Estimates from a network trained on simulations for real and hypothetical materials:

Within ML-r²SCAN, SeB3 (Imma) is found to have a mean linear thermal expansion at 300 K of 4.8 ppm/K. Sc12TiO20 (scandium titanium oxide) (I23) was studied in ML-r²SCAN, where its mean linear thermal expansion at 300 K equals 8.2 ppm/K. Within ML-r²SCAN, Al2Ga2CO4 (P42mc) is found to have a mean linear thermal expansion at 300 K of 3.8 ppm/K. Within ML-r2SCAN, quasi-harmonic to first order, ZnHgSi2Sb4 (I-4) is found to have a mean linear thermal expansion at 300 K by r2SCAN of 7.3 10⁻⁶/K. Within ML-r2SCAN, quasi-harmonic to first order, Mn2TiO6 (P42/mnm) is found to have a mean linear thermal expansion at 300 K by r2SCAN of 5.1 10⁻⁶/K. NiPt2Si4 (nickel platinum silicide) (P-43m) was studied in ML-r²SCAN, where its mean linear thermal expansion at 300 K equals 8.9 ppm/K. MnInCu2NiSe5 (C2) was studied in ML-r2SCAN, quasi-harmonic to first order, where its mean linear thermal expansion at 300 K by r2SCAN equals 8.2 10⁻⁶/K. Cu2CdSiTe4 (I-42m) was studied in ML-r2SCAN+rVV10, where its mean linear thermal expansion at 300 K equals 8.8 ppm/K.